Estimated by a model fitted to DFT

{"compound": "SrHg (110)/Ti₅Se₄ (100) stack", "method": "estimated r2SCAN+rVV10", "work per unit area to separate the interface into two free surfaces [J/m²]": 1.01}
{"compound": "Ta₃B₂ (111)/Co₂MnSi (111) stack", "method": "estimated r2SCAN+rVV10", "work per unit area to separate the interface into two free surfaces [J/m²]": 4.81}
{"compound": "yttrium monosilicide (010)/lead chlorofluoride (001) stack", "method": "estimated r2SCAN+rVV10", "remark": "this method failed a lab check: work of separation", "work per unit area to separate the interface into two free surfaces [J/m²]": 0.93}
{"compound": "bismuth (0001)/RbYS₂ (0001) stack", "method": "estimated r2SCAN+rVV10", "remark": "this method failed a lab check: work of separation", "work per unit area to separate the interface into two free surfaces [J/m²]": 0.21}
{"compound": "I4/mcm Mo2B(101) on P63/mmc MoSe2(0001)", "method": "estimated r2SCAN+rVV10", "remark": "this method failed a lab check: work of separation", "work per unit area to separate the interface into two free surfaces [J/m²]": 1.36}
{"compound": "Fm-3m Ir2P(110) on Fm-3m Pd(110)", "method": "estimated r2SCAN+rVV10", "work per unit area to separate the interface into two free surfaces [J/m²]": 4.11}
{"compound": "magnesium (0001)/Pt-ended delafossite-structured PtCoO₂ (0001) stack", "method": "estimated r2SCAN+rVV10", "remark": "this method has passed no lab check, and failed one on pairs that react", "reversible work per unit area to separate the interface into two free surfaces [J/m²]": 4.44}
{"compound": "dimolybdenum nitride (101)/PtSn (101̄0) stack", "method": "estimated r2SCAN+rVV10", "work per unit area to separate the interface into two free surfaces [J/m²]": 3.13}
{"compound": "sodium (111)/gallium arsenide (110) stack", "method": "estimated r2SCAN+rVV10", "remark": "this method failed a lab check: work of separation", "work per unit area to separate the interface into two free surfaces [J/m²]": 0.98}
{"compound": "Pt(001) on Al-ended Ta2AlC(0001) (211 MAX structure)", "method": "estimated r2SCAN+rVV10", "remark": "this method has passed no lab check, and failed one on pairs that react", "reversible work per unit area to separate the interface into two free surfaces [J/m²]": 5.81}
{"compound": "tungsten monoboride (001)/zirconium digermanide (021) stack", "method": "estimated r2SCAN+rVV10", "work per unit area to separate the interface into two free surfaces [J/m²]": 2.47}
{"compound": "Fm-3m Pd(100) on Fd-3m LuRh2(100)", "method": "estimated r2SCAN+rVV10", "work per unit area to separate the interface into two free surfaces [J/m²]": 4.16}
{"compound": "hexagonal cadmium selenide (112̄0)/lanthanum oxyorthosilicate (100) stack", "method": "estimated r2SCAN+rVV10", "work per unit area to separate the interface into two free surfaces [J/m²]": 0.74}
{"compound": "Pm-3m LaPd3(100) on Fm-3m LiF(100)", "method": "estimated r2SCAN+rVV10", "remark": "this method failed a lab check: work of separation", "work per unit area to separate the interface into two free surfaces [J/m²]": 0.53}
{"compound": "titanium aluminide (101)/zirconium oxysulfide (110) stack", "method": "estimated r2SCAN+rVV10", "remark": "this method failed a lab check: work of separation", "work per unit area to separate the interface into two free surfaces [J/m²]": 1.69}
{"compound": "indium phosphide (100)/NaInSe₂ (101̄4) stack", "method": "estimated r2SCAN+rVV10", "work per unit area to separate the interface into two free surfaces [J/m²]": 0.77}
{"compound": "Pm-3m ScAl3(111) on Pm-3m TbZn(110)", "method": "estimated r2SCAN+rVV10", "work per unit area to separate the interface into two free surfaces [J/m²]": 2.22}
{"compound": "cobalt digermanide (111)/ruthenium (101̄1) stack", "method": "estimated r2SCAN+rVV10", "work per unit area to separate the interface into two free surfaces [J/m²]": 3.85}
{"compound": "Fd-3m NdPt2(110) on Fm-3m Rb2Se(110)", "method": "estimated r2SCAN+rVV10", "remark": "this method failed a lab check: work of separation", "work per unit area to separate the interface into two free surfaces [J/m²]": 1.09}
{"compound": "Pm-3n V3Si(110) on Pm-3m TlCl(110)", "method": "estimated r2SCAN+rVV10", "remark": "this method failed a lab check: work of separation", "work per unit area to separate the interface into two free surfaces [J/m²]": 1.55}
{"compound": "neodymium monoselenide (100)/Ti₂GaC (0001) stack", "method": "estimated r2SCAN+rVV10", "work per unit area to separate the interface into two free surfaces [J/m²]": 2.24}
{"compound": "iridium oxide (100)/Co₂MnGa (111) stack", "method": "estimated r2SCAN+rVV10", "work per unit area to separate the interface into two free surfaces [J/m²]": 4.16}
{"compound": "Mo₃Al₂C (100)/lead (100) stack", "method": "estimated r2SCAN+rVV10", "work per unit area to separate the interface into two free surfaces [J/m²]": 2.07}
{"compound": "P4/nmm LaSF(001) on F-43m GaAs(100)", "method": "estimated r2SCAN+rVV10", "work per unit area to separate the interface into two free surfaces [J/m²]": 0.94}